# A fitted model's guesses for possibly hypothetical materials (not simulated directly)

Q: What does ML-r2SCAN meta-GGA give for Mn in dilute solid solution in body-centered cubic Rh?
A: The dissolution energy from the elemental solute is -0.95 eV.

Task: estimate the ML-r2SCAN+rVV10 result for triclinic C$_8$H$_8$N$_2$S (P$\bar{1}$, triclinic).
Answer: m$_e$* 4.6 m0

Q: What does ML-r2SCAN meta-GGA give for triclinic Ce$_3$AsN$_5$ (P$\bar{1}$, triclinic)?
A: The effective mass of holes is 3.6 m0.

Q: What does ML-r2SCAN+rVV10 give for a film of Ga(010) on Y$_2$SiO$_5$($\bar{1}$11) (X2 oxyorthosilicate structure) (remark: this method failed a lab check)?
A: The ideal work of separation (W$_{sep}$) is 0.91 J m-2.

Task: estimate the ML-r2SCAN+rVV10 with HSE06 band edges result for Te vacancy in TlMnScTe3 (Cmcm) (in the growth that favours it most) (remark: further charges may be stable).
Answer: defect formation energy E^f for a mid-gap Fermi level 2.10 eV

Q: What does an ML model of a dielectric-dependent hybrid+SOC give for an YSc$_{0.25}$In$_{0.75}$O$_3$/PbZrO$_3$ heterostructure on a (001) PbZr$_{0.75}$Ti$_{0.25}$O$_3$ substrate (remark: this method failed a lab check)?
A: The conduction band offset ΔE$_c$ (positive if lower in YSc$_{0.25}$In$_{0.75}$O$_3$) is -1.10 eV.

Task: estimate the ML-r2SCAN meta-GGA result for orthorhombic Pr$_5$Hg$_3$ (Pbam, orthorhombic).
Answer: room-temperature resistivity 211 μΩ-cm

Q: What does ML-r2SCAN+rVV10 with HSE06 band edges give for an orthorhombic LaRhO$_3$(100)/cubic CdSe(110) junction?
A: The valence band offset ΔE$_v$ (positive if lower in CdSe) is 0.21 eV.

Q: What does ML-r2SCAN meta-GGA give for an amorphous SiO$_2$–HfO$_2$ dielectric stack incorporating a layer of Na–Al–O with cation fractions of 75% Na and 25% Al (remark: a learned potential made the glass; this method failed a lab check; the HfO2 is largely crystalline)?
A: The change in threshold voltage is -1.206 V.

Q: What does ML-r2SCAN meta-GGA give for Cd$_3$Nb/a-Al$_2$O$_3$ (remark: a learned potential made the glass)?
A: The unrelaxed W$_{ad}$ is 0.63 J m-2.

Q: What does ML-r2SCAN meta-GGA give for the (001) surface of Ca5NbN5 (Pbcm) (from the bulk band edges)?
A: The ionization energy is 2.35 eV.

Task: estimate the ML-r2SCAN meta-GGA result for V in dilute solid solution in cubic Fe (Im$\bar{3}$m, cubic).
Answer: dissolution energy from the elemental solute -0.42 eV

Task: estimate the ML-HSE06 hybrid DFT result for a-La$_{0.68}$Si$_{0.32}$O$_{1.66}$ (remark: a learned potential made the glass).
Answer: predicted energy gap including band tails 5.37 eV

Q: What does ML-r2SCAN+U+rVV10 give for triclinic Mn$_2$CrP$_3$H$_2$O$_{14}$ (P$\bar{1}$, triclinic)?
A: The bulk elastic modulus is 98 GPa.

Task: estimate the ML-r2SCAN, quasi-harmonic to first order result for orthorhombic TiNiP$_2$ (Pnma, orthorhombic).
Answer: mean linear thermal expansion coefficient at 300 K from r2SCAN 10.5 ×10⁻⁶ K⁻¹

Q: What does ML-r2SCAN+rVV10 give for amorphous N49Zr28Hf23 oxide (remark: a learned potential made the glass)?
A: The density (d) is 5.38 g/cm3.